Cd2 Hg1 S6 Sc2 in Cc / ML-r²SCAN+rVV10 and r²SCAN / highest polar longitudinal frequency: 395 cm-1
Pb(100) (Fm-3m) on RuSi(100) (P2_13) / ML-r²SCAN+rVV10 with HSE06 band edges (remark: this method failed a lab check) / hole barrier: 0.3 eV
C16H24CdN8O8 in P-1 / ML-r²SCAN+rVV10 / density: 1.8 g/cm³
N2 Te1 in Pca2_1 / ML-r²SCAN+D4 / net magnetic moment: 0.00 μB per atom
Ag2Al2SeS3 in C2 / ML-DD-r²SCANH with spin-orbit coupling / excess of the least direct gap over the band gap by DD-r2SCANH: 0.02 eV
BaTe (barium telluride) in C2/m, barium self-interstitial (Ba(i)) / ML-DD-RSH-CAM (remark: further charges may be stable) / transition level below conduction band (+1/0): 0.1 eV
Cu1 In1 N2 Ti4 in P-6m2 / ML-r2SCAN / interband ε2 (5 eV): 10
As4 Ba4 Zr1 in P2_1/c, evaluated at temperature T = 300 K / ML-r2SCAN / lattice thermal conductivity (c): 0.8 W/(m K)
Be1 Se2 Zr3 in Pnma / ML-r2SCAN / Young's modulus: 167 GPa
Ti3Mn2Nb13CrIr in R3 / ML-r2SCAN / reflectance (550 nm): 62 %
Cu1 S3 Sb1 Sr1 in R3 / ML-r2SCAN / net magnetic moment: 0.00 μB per atom
Ba3 Br1 In1 Se4 in I4/mcm / ML-r²SCAN+rVV10 and r²SCAN / total infrared intensity: 1578 km/mol